{"compound": "GdIrP", "space_group": "No. 187", "system": "neutral Ir-site vacancy (VIr), μ_Ir at the Ir-rich limit", "method": "ML-DFT (r2SCAN)", "change of net moment [μB]": 0.06}
{"compound": "MgGa2SiO6", "space_group": "No. 130", "system": "neutral O-site vacancy (VO), μ_O at the O-rich limit", "method": "ML-DFT (r2SCAN)", "change of net moment [μB]": 0.01}
{"compound": "MnNi", "space_group": "No. 221", "system": "neutral Ni-site vacancy (VNi), μ_Ni at the Ni-rich limit", "method": "ML-DFT (r2SCAN)", "change of net moment [μB]": -1.62}
{"compound": "ZrTiMn4", "space_group": "No. 12", "system": "neutral Ti-site vacancy (VTi), μ_Ti at the Ti-rich limit", "method": "ML-DFT (r2SCAN)", "change of net moment [μB]": 1.60}
{"compound": "NaAc(SeO4)2", "space_group": "No. 2", "system": "neutral O-site vacancy (VO), μ_O at the O-rich limit", "method": "ML-DFT (r2SCAN)", "change of net moment [μB]": 0.00}
{"compound": "Sc3Te4Au3SeS", "space_group": "No. 2", "system": "neutral Se-site vacancy (VSe), μ_Se at the Se-rich limit", "method": "ML-r2SCAN+rVV10", "change of net moment [μB]": 0.01}
{"compound": "YZrZn2", "space_group": "No. 123", "system": "neutral Y-site vacancy (VY), μ_Y at the Y-rich limit", "method": "ML-DFT (r2SCAN)", "change of net moment [μB]": 0.00}
{"compound": "Mg2SnGeP4", "space_group": "No. 82", "system": "neutral Mg-site vacancy (VMg), μ_Mg at the Mg-rich limit", "method": "ML-DFT (r2SCAN)", "change of net moment [μB]": 0.02}
{"compound": "BaSc2Se4", "space_group": "Pnma", "system": "neutral Se vacancy, Se-rich", "method": "ML-r2SCAN+rVV10", "change of net moment [μB]": 0.00}
{"compound": "ThCu4Au", "space_group": "F-43m", "system": "neutral Cu vacancy, Cu-rich", "method": "ML-DFT (r2SCAN)", "change of net moment [μB]": 0.01}
{"compound": "BiNpO4", "space_group": "No. 2", "system": "neutral Bi-site vacancy (VBi), μ_Bi at the Bi-rich limit", "method": "ML-DFT (r2SCAN)", "change of net moment [μB]": 0.71}
{"compound": "MgHf2O5", "space_group": "Cmcm", "system": "neutral Hf vacancy, Hf-rich", "method": "ML-DFT (r2SCAN)", "change of net moment [μB]": 0.30}
{"compound": "YLu3O6", "space_group": "No. 11", "system": "neutral O-site vacancy (VO), μ_O at the O-rich limit", "method": "ML-DFT (r2SCAN)", "change of net moment [μB]": 0.00}
{"compound": "Nb5MnRh6", "space_group": "No. 65", "system": "neutral Rh-site vacancy (VRh), μ_Rh at the Rh-rich limit", "method": "ML-DFT (r2SCAN)", "change of net moment [μB]": 0.01}
{"compound": "K3AuO2", "space_group": "No. 92", "system": "neutral O-site vacancy (VO), μ_O at the O-rich limit", "method": "ML-DFT (r2SCAN)", "change of net moment [μB]": -0.01}
{"compound": "Sr2Te4MgSb3", "space_group": "No. 115", "system": "neutral Sr-site vacancy (VSr), μ_Sr at the Sr-rich limit", "method": "ML-DFT (r2SCAN)", "change of net moment [μB]": 0.00}
{"compound": "Li3Mn2Zn9", "space_group": "No. 71", "system": "neutral Zn-site vacancy (VZn), μ_Zn at the Zn-rich limit", "method": "ML-DFT (r2SCAN)", "change of net moment [μB]": 0.18}
{"compound": "zinc silicate", "space_group": "No. 122", "system": "neutral Si-site vacancy (VSi), μ_Si at the Si-rich limit", "method": "ML-DFT (r2SCAN)", "change of net moment [μB]": 0.00}
{"compound": "titanium(III) sulfide", "space_group": "No. 163", "system": "neutral S-site vacancy (VS), μ_S at the S-rich limit", "method": "ML-DFT (r2SCAN)", "change of net moment [μB]": 0.12}
{"compound": "strontium hafnate", "space_group": "No. 62", "system": "neutral O-site vacancy (VO), μ_O at the O-rich limit", "method": "ML-DFT (r2SCAN)", "change of net moment [μB]": 0.00}
{"compound": "Co11O15N", "space_group": "No. 1", "system": "neutral Co-site vacancy (VCo), μ_Co at the Co-rich limit", "method": "ML-DFT (r2SCAN)", "change of net moment [μB]": 1.59}
{"compound": "Zn3Bi", "space_group": "No. 194", "system": "neutral Zn-site vacancy (VZn), μ_Zn at the Zn-rich limit", "method": "ML-DFT (r2SCAN)", "change of net moment [μB]": 0.00}
{"compound": "Sr5Ti2N6", "space_group": "No. 2", "system": "neutral N-site vacancy (VN), μ_N at the N-rich limit", "method": "ML-DFT (r2SCAN)", "change of net moment [μB]": 1.04}
{"compound": "NbCrP", "space_group": "No. 62", "system": "neutral Nb-site vacancy (VNb), μ_Nb at the Nb-rich limit", "method": "ML-DFT (r2SCAN)", "change of net moment [μB]": -0.10}
{"compound": "InCo4Rh3O12", "space_group": "No. 189", "system": "neutral O-site vacancy (VO), μ_O at the O-rich limit", "method": "ML-r2SCAN+U", "change of net moment [μB]": 0.01}
{"compound": "Li2LaCr3H2C3", "space_group": "No. 139", "system": "neutral H-site vacancy (VH), μ_H at the H-rich limit", "method": "ML-DFT (r2SCAN)", "change of net moment [μB]": 0.76}
{"compound": "Cu2CdGeTe4", "space_group": "No. 121", "system": "neutral Te-site vacancy (VTe), μ_Te at the Te-rich limit", "method": "ML-r2SCAN+rVV10", "change of net moment [μB]": 0.00}
{"compound": "Ho7Mn4Cu3Ge11", "space_group": "No. 139", "system": "neutral Ge-site vacancy (VGe), μ_Ge at the Ge-rich limit", "method": "ML-DFT (r2SCAN)", "remark": "4f moments left out", "change of net moment [μB]": 0.32}
{"compound": "1T-chromium disulfide", "system": "neutral S-site vacancy (VS), μ_S at the S-rich limit", "method": "ML-r2SCAN+rVV10", "change of net moment [μB]": 1.71}
{"compound": "BiNiO3", "space_group": "P21/m", "system": "neutral Ni vacancy, Ni-rich", "method": "ML-r2SCAN+U", "change of net moment [μB]": 0.48}
{"compound": "Ni20Sr7", "space_group": "No. 148", "system": "neutral Ni-site vacancy (VNi), μ_Ni at the Ni-rich limit", "method": "ML-DFT (r2SCAN)", "change of net moment [μB]": -0.24}
{"compound": "KCaBiBr6", "space_group": "No. 163", "system": "neutral Bi-site vacancy (VBi), μ_Bi at the Bi-rich limit", "method": "ML-r2SCAN+rVV10", "change of net moment [μB]": 0.98}